Rough figures, taken from calculations and perturbed at random

compound & space group & system & theory & remark & result \\
\hline
rutile titanium dioxide & No. 136 & Ga$_\text{Ti}$–Nb$_\text{Ti}$ center & approximate HSE06 & sensitive to the host's soft mode & acceptor level (-/0) above E$_v$ 2.8 eV \\
corundum (alumina) & - & Ca$_\text{Al}$–Zr$_\text{Al}$ center & approximate HSE06 & - & acceptor level (-/0) above E$_v$ 6.12 eV \\
gallium nitride & - & point defect N$_\text{i}$ & approximate HSE06 & - & triple donor level (2+/3+) above E$_v$ -0.09 eV \\
zinc oxide & - & interstitial Be (Be$_\text{i}$) diffusion, charge state +2 & approximate r2SCAN & - & migration barrier in the (0 0 1) plane 0.72 eV \\
aluminum nitride & - & Li$_\text{Al}$–V$_\text{N}$ center & approximate HSE06 & - & E$_{bind}$ (energy released on pairing) for (Li$_\text{Al}$-V$_\text{N}$) (q = +2) from Li$_\text{Al}$ (q = 0) + V$_\text{N}$ (q = +2) 2.44 eV \\
magnesium oxide & - & B$_\text{Mg}$–V$_\text{O}$ center & approximate HSE06 & B_Mg–v_O can rearrange into a lower defect & donor level (0/+) above E$_v$ 5.09 eV \\
α-quartz SiO2 & P3221 & Sn on Si's site next to interstitial H & approximate HSE06 & - & E$_{bind}$ (energy released on pairing) for (Sn$_\text{Si}$-H$_\text{i}$) (q = -1) from Sn$_\text{Si}$ (q = 0) + H$_\text{i}$ (q = -1) 1.89 eV \\
C & Fd-3m & B on C's site next to O on C's site & approximate HSE06 & - & E$_{bind}$ (energy released on pairing) for (B$_\text{C}$-O$_\text{C}$) (q = -2) from B$_\text{C}$ (q = -1) + O$_\text{C}$ (q = -1) 0.35 eV \\
β-gallium oxide & - & S$_\text{O}$–V$_\text{O}$ center & approximate HSE06 & - & E$_{bind}$ (energy released on pairing) for (S$_\text{O}$-V$_\text{O}$) (q = +2) from S$_\text{O}$ (q = 0) + V$_\text{O}$ (q = +2) 0.68 eV \\
HZO & No. 7 & La$_\text{Hf}$–Si$_\text{Hf}$ center, atomically ordered alloy & approximate HSE06 & some electrons of La_Hf–Si_Hf(-3) may be the host's own; some electrons of Si_Hf(-2) may be the host's own & E$_{bind}$ (energy released on pairing) for Fermi energy at the conduction band edge 0.11 eV \\
polar orthorhombic hafnium oxide & No. 29 & interstitial In (In$_\text{i}$) diffusion, charge state +3 & approximate r2SCAN & r2SCAN's barrier changed by +0.53 eV from the smaller supercell to the larger, so it may not be converged in the cell's size & E$_{mig}$ along [0 0 1] 2.1 eV \\
IGZO & No. 10 & W$_\text{In}$–V$_\text{Zn}$ center, atomically ordered alloy & approximate HSE06 & W_In(+3) may not be converged & E$_{bind}$ (energy released on pairing) for (W$_\text{In}$-V$_\text{Zn}$) (q = +1) from W$_\text{In}$ (q = +3) + V$_\text{Zn}$ (q = -2) 2.77 eV \\
CaF2 & Fm-3m & Na on Ca's site next to a vacancy of F & approximate HSE06 & - & E$_{bind}$ (energy released on pairing) for (Na$_\text{Ca}$-V$_\text{F}$) (q = 0) from Na$_\text{Ca}$ (q = -1) + V$_\text{F}$ (q = +1) 0.92 eV \\
Cu & Fm-3m & Al migration by the vacancy mechanism, fcc, on Cu's site, paired with a vacancy of Cu & approximate r2SCAN & - & E$_m$ (3D) 0.02 eV \\
4H-silicon carbide & No. 186 & V$_\text{Si}$-mediated P$_\text{Si}$ diffusion, charge state -2, unpaired electrons: 1 & approximate HSE06 & - & migration barrier in the (0 0 1) plane 3.69 eV \\
alpha-quartz germanium dioxide & - & P$_\text{Ge}$–Y$_\text{Ge}$ center & approximate HSE06 & the host may rearrange around P_Ge–Y_Ge(+2) & double donor level (+/2+) above E$_v$ 0.6 eV \\
rhombohedral lanthanum aluminate & No. 167 & interstitial Ni (Ni$_\text{i}$) diffusion, charge state +1, unpaired electrons: 1 & approximate HSE06 & - & E$_m$ (3D) 2.11 eV \\
cuprite cuprous oxide & - & Cl$_\text{O}$–Zn$_\text{Cu}$ center & approximate HSE06 & the host may rearrange around Cl_O–Zn_Cu(-1); the host may rearrange around Cl_O(-1) & E$_{bind}$ (energy released on pairing) for (Cl$_\text{O}$-Zn$_\text{Cu}$) (q = -1) from Cl$_\text{O}$ (q = -1) + Zn$_\text{Cu}$ (q = 0) 1.23 eV \\
silicon & - & Bi$_\text{Si}$–Pt$_\text{Si}$ center & approximate HSE06 & - & E$_{bind}$ (energy released on pairing) for (Bi$_\text{Si}$-Pt$_\text{Si}$) (q = +1) from Bi$_\text{Si}$ (q = +1) + Pt$_\text{Si}$ (q = 0) -0.06 eV \\
2H-WS2 & P63/mmc & O on S's site next to Ta on W's site & approximate HSE06 & - & E$_{bind}$ (energy released on pairing) for Fermi energy at the valence band edge 0.2 eV \\
sinoite (disilicon dinitride oxide) & - & V$_\text{O}$–V$_\text{Si}$ center & approximate HSE06 & v_Si can rearrange into a lower defect & E$_{bind}$ (energy released on pairing) for (V$_\text{O}$-V$_\text{Si}$) (q = 0) from V$_\text{O}$ (q = 0) + V$_\text{Si}$ (q = 0) 3.18 eV \\
bixbyite indium oxide & - & Zr$_\text{In}$–F$_\text{i}$ center & approximate HSE06 & F_i can rearrange into a lower defect & E$_{bind}$ (energy released on pairing) for Fermi energy at mid-gap 0.55 eV \\
rutile tin dioxide & No. 136 & interstitial B (B$_\text{i}$) diffusion, charge state +3 & approximate r2SCAN & - & E$_{mig}$ along [0 0 1] 0.83 eV \\
YF3 & Pnma & S migration by the interstitial mechanism, orthorhombic, charge +2 & approximate HSE06 & - & E$_{mig}$ along [0 1 0] 1.3 eV \\
monoclinic ZrO2 & P21/c & C on O's site next to Ca on Zr's site & approximate HSE06 & the host may rearrange around Ca_Zr(0) & E$_{bind}$ (energy released on pairing) for neutral defects 4.78 eV \\
zinc-blende SiGe & F-43m & Ga on Si's site next to interstitial F, an ordered alloy & approximate HSE06 & Ga_Si–F_i can rearrange into a lower defect; F_i can rearrange into a lower defect & E$_{bind}$ (energy released on pairing) for (Ga$_\text{Si}$-F$_\text{i}$) (q = -2) from Ga$_\text{Si}$ (q = -1) + F$_\text{i}$ (q = -1) -0.44 eV \\
cubic yttrium oxide & - & O$_\text{i}$–O$_\text{i}$ center & approximate HSE06 & - & E$_{bind}$ (energy released on pairing) for (O$_\text{i}$-O$_\text{i}$) (q = -2) from O$_\text{i}$ (q = -2) + O$_\text{i}$ (q = 0) 0.53 eV \\
cubic scandium oxide & No. 206 & Al$_\text{Sc}$–V$_\text{Sc}$ center & approximate HSE06 & the host may rearrange around Al_Sc–v_Sc(+1) & donor level (0/+) above E$_v$ 0.51 eV \\
GaSb & F-43m & F migration by the interstitial mechanism, zinc-blende, charge -1 & approximate r2SCAN & - & E$_m$ (3D) 0.15 eV \\
β-silicon nitride & No. 176 & P$_\text{Si}$–H$_\text{i}$ center & approximate HSE06 & - & transition level (2-/0) above E$_v$ 4.4 eV \\
ordered zinc-blende InGaAs$_2$ & No. 115 & V$_\text{As}$-mediated S$_\text{As}$ diffusion, charge state +2 & approximate r2SCAN & The search reached its limit of time before it had tried every likely hop, so a lower path is likelier than usual; The guest and the vacancy have formal charges of one sign, so they may repel, and be kept together only by the definition & E$_{mig}$ along [0 1 0] 2.07 eV \\
zinc-blende GaP & F-43m & Cd on Ga's site next to a vacancy of Ga & approximate HSE06 & Cd_Ga–v_Ga(0) can rearrange into a lower defect; the host may rearrange around Cd_Ga–v_Ga(0); Cd_Ga–v_Ga can rearrange into a lower defect & transition level (2-/0) below E$_c$ 1.49 eV \\